Estimated by a model fitted to DFT

Crystal, Functional, Remark, Ideal work of separation [J m-2]
P63/mmc Ti(10-11) on P212121 Ag2SiO3(001), estimated r2SCAN+rVV10, this method failed a lab check: work of separation, 3.85
YMg(111) (Pm-3m) on a Pb(111) (Fm-3m) substrate, estimated r2SCAN+rVV10, -, 1.98
Hf3Te2(001) (I4/mmm) on a Na(110) (Im-3m) substrate, estimated r2SCAN+rVV10, -, 0.6
PtSi(101) (Pnma) on a Zr2Se(100) (Pnnm) substrate, estimated r2SCAN+rVV10, -, 2.27
MoSi2(101) (I4/mmm) on a Sr2Si(001) (Pnma) substrate, estimated r2SCAN+rVV10, this method failed a lab check: work of separation, 1.89
Pa-3 PtP2(110) on Fm-3m KBr(110), estimated r2SCAN+rVV10, -, 0.45
YMg(110) (Pm-3m) on a Ta4AlC3(0001) (P6_3/mmc) substrate, estimated r2SCAN+rVV10, -, 3.1
NiGe(001) (Pnma) on an YPtSb(100) (F-43m) substrate, estimated r2SCAN+rVV10, this method failed a lab check: work of separation, 1.96
I4/m Ti5Se4(100) on I41/amd CaCrO4(101), estimated r2SCAN+rVV10, this method failed a lab check: work of separation, 0.96
P-4m2 InGaAs2(100) [zincblende (110)] on Ama2 Sr2SnS4(100), estimated r2SCAN+rVV10, -, 0.58
I4/mcm TlInTe2(110) on P4/nmm NaMgAs(101), estimated r2SCAN+rVV10, -, 0.51
PtSi(011) (Pnma) on an YIr2(110) (Fd-3m) substrate, estimated r2SCAN+rVV10, -, 3.91
Fm-3m PrH2(110) on I4/mmm BaO2(001), estimated r2SCAN+rVV10, this method failed a lab check: work of separation, 2.73
P4132 Ta3Al2C(110) on Pnma P2O5(100), estimated r2SCAN+rVV10, this method failed a lab check: work of separation, 0.89
Pm-3m HoMg(100) on P63/mmc Re(10-11), estimated r2SCAN+rVV10, -, 3.72
VB(010) (Cmcm) on a NbAs(103) (I4_1md) substrate, estimated r2SCAN+rVV10, -, 3.7
Fm-3m Al(100) on Pm-3m YZn(100), estimated r2SCAN+rVV10, -, 2.49
Co2FeAl(100) (Fm-3m) on an Ir(111) (Fm-3m) substrate, estimated r2SCAN+rVV10, -, 5.07
SrPd2(110) (Fd-3m) on a LaPb3(110) (Pm-3m) substrate, estimated r2SCAN+rVV10, -, 1.96
NbRu(101) (P4/mmm) on a RuO2(100) (P4_2/mnm) substrate, estimated r2SCAN+rVV10, -, 4.74
Sc2C(10-10) (P-3m1) on a Bi(0001) (R-3m) substrate, estimated r2SCAN+rVV10, -, 1.66
Ir(111) (Fm-3m) on an YTaO4(010) (P2/c) substrate, estimated r2SCAN+rVV10, this method failed a lab check: work of separation, 0.96
AgAuF4(110) (I4/mcm) on a SrTe(100) (Fm-3m) substrate, estimated r2SCAN+rVV10, -, 0.96
Ho(10-11) (P6_3/mmc) on a BaCO3(001) (Pnma) substrate, estimated r2SCAN+rVV10, this method failed a lab check: work of separation, 1.1